At the ML-r2SCAN level, SrSnO2 [Pmc21] shows a vibrational zero-point energy of 46.5 meV per atom.